Estimates from a network trained on simulations for known or invented materials (not first-principles results)

ML-r²SCAN predicts that As2 Hf2 O9 (Cmce) (remark: without LO-TO splitting) has an ω_max(Γ) of 1033 1/cm.
ML-r2SCAN+U predicts that AgCrO2 (silver chromite) (R-3m) (remark: without LO-TO splitting) has an ω_max(Γ) of 658 1/cm.
ML-r²SCAN gives SmB3O6 (C2/c) (remark: without LO-TO splitting) an ω_max(Γ) of 1458 1/cm.
ML-r2SCAN+U predicts that Fe3 In2 O6 (P-1) (remark: without LO-TO splitting) has an ω_max(Γ) of 585 1/cm.
ML-r²SCAN gives Ag2 F14 La1 Na2 Nb1 (P-1) (remark: without LO-TO splitting) an ω_max(Γ) of 631 1/cm.
ML-HSE06 predicts that La2O3 (C2/m) (remark: without LO-TO splitting) has an ω_max(Γ) of 527 1/cm.
ML-HSEsol gives Mg1 P4 Te2 Zn1 (I-4) (remark: without LO-TO splitting) an ω_max(Γ) of 423 1/cm.
ML-r²SCAN gives Rh3 Ru2 V35 (I4/mmm) (remark: without LO-TO splitting) an ω_max(Γ) of 360 1/cm.
ML-r²SCAN gives O8 Ti1 W2 (C2/m) (remark: without LO-TO splitting) an ω_max(Γ) of 1025 1/cm.
ML-r2SCAN+rVV10 gives Al1 La2 Se5 (C2/m) (remark: without LO-TO splitting) an ω_max(Γ) of 401 1/cm.
ML-r2SCAN+rVV10 gives Bi2 Ge4 S9 Si1 (P-31m) (remark: without LO-TO splitting) an ω_max(Γ) of 448 1/cm.
ML-r²SCAN predicts that ZrB12 (zirconium dodecaboride) (Fm-3m) (remark: without LO-TO splitting) has an ω_max(Γ) of 1073 1/cm.
ML-r2SCAN+rVV10 gives Hf1 O6 Sn1 Zr1 (P21/c) (remark: without LO-TO splitting) an ω_max(Γ) of 774 1/cm.
ML-r²SCAN predicts that Ba1 Ge1 P4 (Pbam) (remark: without LO-TO splitting) has an ω_max(Γ) of 440 1/cm.
ML-r2SCAN+rVV10 predicts that Al1 Sb3 Sr3 (Pnma) (remark: without LO-TO splitting) has an ω_max(Γ) of 290 1/cm.
ML-r2SCAN+rVV10 gives Ge1 S3 Sn1 Te1 (I4/mmm) (remark: without LO-TO splitting) an ω_max(Γ) of 396 1/cm.